Properties predicted by machine learning for possibly hypothetical materials:

When amorphous W75Y25 oxynitride with 56% N is calculated with ML-r2SCAN+rVV10 (remark: a learned potential made the glass), the mass density is 7.63 g/cm³.
When amorphous Ge21Si20In13Lu46 is calculated with ML-r2SCAN+rVV10 (remark: a learned potential made the glass), the mass density is 9.03 g/cm³.
When a-Y0.47Ga0.22Ti0.21Zr0.1O1.655 is calculated with ML-r2SCAN+rVV10 (remark: a learned potential made the glass), the mass density is 4.99 g/cm³.
When a-Si0.03As0.16Te0.81 is calculated with ML-r2SCAN+rVV10 (remark: a learned potential made the glass), the mass density is 5.49 g/cm³.
When a-Sn0.3Te0.32S0.38 is calculated with ML-r2SCAN+rVV10 (remark: a learned potential made the glass), the mass density is 4.92 g/cm³.
We ran ML-r2SCAN+rVV10 on a-Hf0.33Sb0.12Se0.55 (remark: a learned potential made the glass) and found that its mass density is 8.19 g/cm³.
We ran ML-r2SCAN+rVV10 on a-In0.57Si0.28Ga0.15O1.64 (remark: a learned potential made the glass) and found that its mass density is 5.36 g/cm³.
We ran ML-r2SCAN+rVV10 on amorphous Al55N25Ni20 oxide (remark: a learned potential made the glass) and found that its mass density is 3.70 g/cm³.
We ran ML-r²SCAN on Ti0.52Cu0.27Ir0.15Co0.06 metallic glass (remark: a learned potential made the glass) and found that its mass density is 8.39 g/cm³.
When amorphous Sn52Zn33W15 oxide is calculated with ML-r2SCAN+rVV10 (remark: a learned potential made the glass), the mass density is 6.46 g/cm³.
When amorphous Ge29Sb26Se45 is calculated with ML-r2SCAN+rVV10 (remark: a learned potential made the glass), the mass density is 5.11 g/cm³.
We ran ML-r2SCAN+rVV10 on amorphous Zn70Mg22Sc8 oxide (remark: a learned potential made the glass) and found that its mass density is 4.81 g/cm³.
When a-Nb0.81Ge0.13Si0.06O2.405 is calculated with ML-r2SCAN+rVV10 (remark: a learned potential made the glass), the mass density is 3.96 g/cm³.
We ran ML-r2SCAN+rVV10 on amorphous Sb14Te81Se5 (remark: a learned potential made the glass) and found that its mass density is 5.79 g/cm³.
When a-HfZrOxNy (Hf:Zr = 91:9, O:N = 50:50) is calculated with ML-r2SCAN+rVV10 (remark: a learned potential made the glass), the mass density is 9.73 g/cm³.
We ran ML-r2SCAN+rVV10 on a-Ge0.41Te0.4Se0.19 (remark: a learned potential made the glass) and found that its mass density is 5.15 g/cm³.
We ran ML-r2SCAN+rVV10 on a-Nb0.71Na0.18P0.08Sc0.03O2.11 (remark: a learned potential made the glass) and found that its mass density is 3.99 g/cm³.
We ran ML-r2SCAN+rVV10 on amorphous Hf63Si33B4 oxynitride with 35% N (remark: a learned potential made the glass) and found that its mass density is 7.38 g/cm³.
We ran ML-r2SCAN+rVV10 on amorphous Ta68Zn14Hf10Ba8 oxide (remark: a learned potential made the glass) and found that its mass density is 7.56 g/cm³.
We ran ML-r2SCAN+rVV10 on a-Ge0.72Hf0.15W0.08Bi0.05O2.055 (remark: a learned potential made the glass) and found that its mass density is 4.84 g/cm³.
When amorphous Si45Y37Ca18 oxide is calculated with ML-r2SCAN+rVV10 (remark: a learned potential made the glass), the mass density is 3.68 g/cm³.
We ran ML-r²SCAN on Fe0.73Co0.17Zr0.1 metallic glass (remark: a learned potential made the glass) and found that its mass density is 7.73 g/cm³.
When a-AlCaOxNy (Al:Ca = 77:23, O:N = 63:37) is calculated with ML-r2SCAN+rVV10 (remark: a learned potential made the glass), the mass density is 3.00 g/cm³.
We ran ML-r2SCAN+rVV10 on a-Nb0.32Al0.3Ta0.22Si0.16O2.12 (remark: a learned potential made the glass) and found that its mass density is 4.49 g/cm³.